{"compound": "ZnF2 (zinc fluoride)", "space_group": "P42/mnm", "system": "(1 0 0) surface, from the bulk band edges", "method": "ML-HSE", "ionization potential [eV]": 10.40}
{"compound": "anti-bixbyite Mg3P2(110)/tetragonal HgCdTe2(100) [zincblende (110)] junction, coincidence cell 2", "method": "ML-r2SCAN+rVV10", "remark": "this method failed a lab check", "work of separation [J/m²]": 0.73}
{"compound": "CuRe2O8", "space_group": "C2/m", "system": "(001) surface, from the bulk band edges", "method": "ML-r2SCAN+U+rVV10", "ionization potential [eV]": 8.47}
{"compound": "rhombohedral MgB9N(0001) with a tetragonal BaHfN2(001) overlayer", "method": "ML-r2SCAN+rVV10 with HSE06 band edges", "valence offset (film less substrate) [eV]": 0.18}
{"compound": "V5B2C3", "space_group": "R-3m", "method": "ML-r²SCAN", "shear modulus [GPa]": 201}
{"compound": "GaSb(001) covered by MoRh3", "method": "ML-r2SCAN with HSE06 band edges", "remark": "this method failed a lab check", "electron barrier [eV]": 0.48}
{"compound": "Ru", "space_group": "P63/mmc", "system": "copper dissolved at low concentration", "method": "ML-r²SCAN", "heat of solution from its element [eV]": 0.90}
{"compound": "(Ta2O5)0.789(ZrO2)0.165(La2O3)0.046 glass", "method": "ML-r2SCAN with HSE06's shift", "remark": "a learned potential made the glass; this method failed a lab check", "predicted Tauc gap [eV]": 4.70}
{"compound": "Si0.64Mg0.36O0.837N0.535 glass", "method": "ML-r²SCAN", "remark": "a learned potential made the glass", "predicted gap with tail states [eV]": 3.30}
{"compound": "K2NaNbSe4 (potassium sodium niobium selenide)", "space_group": "I-42m", "method": "ML-r2SCAN+rVV10", "hole mass [m_e]": 1.37}
{"compound": "Li2Pt5Sc intermetallic", "space_group": "Immm", "system": "(1 2 1) surface", "method": "ML-r²SCAN", "surface energy [J/m2]": 1.52}
{"compound": "Ca4TaCu6TeO12", "space_group": "P21/c", "method": "ML-r2SCAN+U", "electron effective mass [m_e]": 1.53}
{"compound": "Al2Mg2Te5 (aluminum magnesium telluride)", "space_group": "P-3m1", "system": "(0001) surface", "method": "ML-r2SCAN+D4", "ionization potential [eV]": 4.68}
{"compound": "Ho4AsS3", "space_group": "Pm-3m", "system": "pair of As_Ho and Ho_As antisite defects, charge: 0", "method": "ML-r²SCAN", "energy to exchange two nearby atoms [eV]": 8.20}
{"compound": "tetragonal Ca4Sb2O(001) with a rhombohedral Ba2NF(10-14) overlayer", "method": "ML-r2SCAN+rVV10 with HSE06 band edges", "valence offset (film less substrate) [eV]": -1.06}
{"compound": "Fddd TiGe2(111) on I-42d CdGeN2(110)", "method": "ML-r2SCAN+rVV10 with HSE06 band edges", "remark": "this method failed a lab check", "electron barrier [eV]": 0.02}
{"compound": "cubic InAs(111)A with a cubic BaSe(100) overlayer", "method": "ML-r2SCAN+rVV10 with HSE06 band edges", "valence offset (film less substrate) [eV]": -1.38}
{"compound": "In0.5Al0.5P/In0.5Al0.5As on In0.625Al0.375As(001)", "method": "ML-HSE06+SOC", "remark": "this method failed a lab check", "hole barrier from the first layer into the second [eV]": -0.24}
{"compound": "LaMg4SiB2As7", "space_group": "R3", "method": "ML-r²SCAN", "mean lattice thermal conductivity with one isotope of each element at 300 K by the Boltzmann equation in r2SCAN [W/(m K)]": 3.01}
{"compound": "luzonite-type InGa3As4", "system": "antisite As on the Ga sublattice (As_Ga)", "method": "ML-r2SCAN with HSE06 band edges", "remark": "further charges may be stable", "transition level above valence band (+1/0) [eV]": 0.72}
{"compound": "(Ga2O3)0.77(SiO2)0.142(WO3)0.088 glass", "method": "ML-r2SCAN+rVV10", "remark": "a learned potential made the glass", "Young's modulus [GPa]": 100}
{"compound": "BaCdF4 (barium cadmium fluoride)", "space_group": "Cmc21", "system": "(0 1 0) surface", "method": "ML-r2SCAN+U", "surface energy [J/m2]": 0.36}
{"compound": "Cs2Hg3GeP4", "space_group": "P-1", "system": "(1 0 -1) surface", "method": "ML-r²SCAN", "ionization potential [eV]": 3.41}
{"compound": "In0.875Al0.125P/Hg0.0625Cd0.9375S on GaAs(110)", "method": "ML-HSE06+SOC", "remark": "this method failed a lab check", "electron barrier from the first layer into the second [eV]": -0.61}
{"compound": "Nb6Si2BH6", "space_group": "P3m1", "method": "ML-r²SCAN", "predicted band gap [eV]": 0.00}
{"compound": "amorphous As59Hf21Sc20 oxynitride with 8% N", "method": "ML-r²SCAN", "remark": "a learned potential made the glass", "formation energy [eV/atom]": -2.41}
{"compound": "Cs7HgZrTa7O24", "space_group": "R3", "method": "ML-r²SCAN", "electronic permittivity by r2SCAN": 3.97}
{"compound": "amorphous Fe91P5B4 oxide", "method": "ML-r2SCAN with HSE06's shift", "remark": "a learned potential made the glass; this method failed a lab check", "predicted Tauc gap [eV]": 3.88}
{"compound": "ZnTe(001) covered by PdGa5", "method": "ML-r2SCAN with HSE06 band edges", "remark": "this method failed a lab check", "electron barrier [eV]": 1.04}
{"compound": "Na2PdF6 (sodium palladium fluoride)", "space_group": "P321", "method": "ML-r²SCAN", "electron effective mass [m_e]": 14.7}
{"compound": "ZnO(10-10) covered by CoSi2", "method": "ML-r2SCAN with HSE06 band edges", "remark": "this method failed a lab check", "electron barrier [eV]": -0.15}
{"compound": "CsCrPuO6 (cesium chromium plutonium oxide)", "space_group": "P21/c", "method": "ML-r2SCAN+U", "formation energy [eV/atom]": -2.31}